# Learned estimates of DFT results for materials that may not exist (not first-principles results)

ML-r2SCAN+rVV10 run on Cu(001) in contact with baddeleyite-structured ZrO2(001) (remark: this method failed a lab check) finished: effective work of adhesion min(W_sep, 2γ_metal) = 1.21 J/m2
ML-r2SCAN+rVV10 run on Sb(0001) in contact with polar orthorhombic hafnia-structured ZrO2(210) (remark: this method failed a lab check) finished: effective work of adhesion min(W_sep, 2γ_metal) = 0.450 J/m2
ML-r2SCAN+rVV10 run on Fe(110) on MgO(110) (rock salt structure) (remark: this method failed a lab check) finished: effective work of adhesion min(W_sep, 2γ_metal) = 2.25 J/m2
ML-r2SCAN+rVV10 run on Re(0001) on Ca-ended CaZrO3(010) (orthorhombic perovskite structure) (remark: this method failed a lab check) finished: effective work of adhesion min(W_sep, 2γ_metal) = 1.25 J/m2
ML-r2SCAN+rVV10 run on RuAl(110) in contact with HfSiO4(100) (remark: this method failed a lab check) finished: effective work of adhesion min(W_sep, 2γ_metal) = 1.06 J/m2
ML-r2SCAN+rVV10 run on Cr(110) in contact with YF3(111) (remark: this method failed a lab check) finished: effective work of adhesion min(W_sep, 2γ_metal) = 0.94 J/m2
ML-r2SCAN+rVV10 run on Fe(110) in contact with graphite-structured C(0001) (remark: this method failed a lab check) finished: effective work of adhesion min(W_sep, 2γ_metal) = 0.72 J/m2
ML-r2SCAN+rVV10 run on Co(0001) on B-ended VB2(0001) (aluminium diboride structure) (remark: this method failed a lab check) finished: effective work of adhesion min(W_sep, 2γ_metal) = 4.50 J/m2
ML-r2SCAN+rVV10 run on TiN(001) on B-ended ScB2(0001) (aluminium diboride structure) (remark: this method failed a lab check) finished: effective work of adhesion min(W_sep, 2γ_metal) = 3.03 J/m2
ML-r2SCAN+rVV10 run on CoAl(110) in contact with LiGaO2(100) (remark: this method failed a lab check) finished: effective work of adhesion min(W_sep, 2γ_metal) = 1.88 J/m2
ML-r2SCAN+rVV10 run on TiN(001) on Co-ended CoSi(111) (FeSi structure) (remark: this method failed a lab check) finished: effective work of adhesion min(W_sep, 2γ_metal) = 2.29 J/m2
ML-r2SCAN+rVV10 run on Rh(111) in contact with N-terminated ε-TaN-structured TaN(11−21) (remark: this method failed a lab check) finished: effective work of adhesion min(W_sep, 2γ_metal) = 3.44 J/m2
ML-r2SCAN+rVV10 run on TiAl(101) on Al-ended Ti2AlN(0001) (211 MAX structure) (remark: this method failed a lab check) finished: effective work of adhesion min(W_sep, 2γ_metal) = 3.07 J/m2
ML-r2SCAN+rVV10 run on TiAl(101) in contact with CaMoO4(001) (remark: this method failed a lab check) finished: effective work of adhesion min(W_sep, 2γ_metal) = 1.55 J/m2
ML-r2SCAN+rVV10 run on Mo(110) on Al-ended Ti2AlC(0001) (211 MAX structure) (remark: this method failed a lab check) finished: effective work of adhesion min(W_sep, 2γ_metal) = 4.29 J/m2
ML-r2SCAN+rVV10 run on Ce(001) in contact with Mo2N(001) (remark: this method failed a lab check) finished: effective work of adhesion min(W_sep, 2γ_metal) = 2.95 J/m2